Machine-learning estimates, not calculations

## monoclinic HfO2 [P21/c], In at a Hf site next to O on the Hf site
ML-estimated HSE06 results
reaction energy gain for In_Hf(-1) + O_Hf(0) → In_Hf–O_Hf(-1): 0.32 eV

## molybdenite (molybdenum disulfide) [P6<sub>3</sub>/mmc], S-site O next to vanadium in an interstitial position
ML-estimated HSE06 hybrid DFT results
pair binding energy (energy released on pairing) for (O<sub>S</sub>–vanadium<sub>i</sub>)<sup>•</sup> formed from O<sub>S</sub><sup>×</sup> + vanadium<sub>i</sub><sup>•</sup>: 0.2 eV

## wurtzite AlN, interstitial Cl immediately neighbouring Ca on the Al sublattice
ML-estimated HSE06 results
binding energy associated with Ca_Al(-1) + Cl_i(-1) → Ca_Al–Cl_i(-2): 0.15 eV

## α-quartz SiO2 [P3221], Sr-on-Si substitution with Si substituting for O as its nearest neighbour
ML-HSE06 results
binding energy (attraction positive) for Si_O(+2) + Sr_Si(+1) → Si_O–Sr_Si(+3): 7.94 eV